Crystal & Symmetry & System & Functional & Result \\
\hline
InRh$_4$ZrSn$_2$ & P4/mmm & - & ML-r²SCAN & reflectance (633 nm) 47.7 % \\
Cu$_2$FeSc$_3$Zr$_3$Sb$_3$ & R$\bar{3}$m & - & ML-r²SCAN & wavelength (dip in reflectance) 548 nm \\
CuNiCaSi$_3$ & Fmmm & - & ML-r²SCAN & daylight through a 10 nm film 30.5 % \\
Zr$_6$Nd$_4$La$_5$Te$_{16}$ & P3 & - & ML-r2SCAN+rVV10 & bulk over shear modulus 1.85 \\
SnIr$_3$Mg$_2$ & R$\bar{3}$m & - & ML-r²SCAN & cohesive energy 4.89 eV/atom \\
NiMoS4 & Pc & - & ML-r²SCAN & gap slope with pressure -56 meV/GPa \\
Zn$_{10}$LaCa & Pmmm & - & ML-r²SCAN & interband ε2 (2 eV) 27.5 \\
TbAl4In & F-43m & (110) surface & ML-r²SCAN & tensile surface stress averaged over directions 1.25 N/m \\
Tm$_6$Al$_2$Ge$_3$Ru$_{15}$Pt$_4$ & P4/mbm & - & ML-r²SCAN & interband ε2 (0.75 eV) 53 \\
Al$_6$Pt$_5$ & Immm & - & ML-r²SCAN & permittivity at 633 nm (ε1) -6.9 \\
Sr2PtZn2 & Cmcm & - & ML-r²SCAN & states at Fermi level with spin-orbit coupling 0.552 per eV per atom \\
K3AgSe2 & R-3c & - & ML-r2SCAN+rVV10 & electron density of states mass 0.39 m_e \\